Predictions of a model fitted to DFT for materials that may not exist (not first-principles results).

Re3 Si1 (Fm-3m), (110) surface
functional: ML-DFT-r2SCAN
surface energy: 2.2 J/m²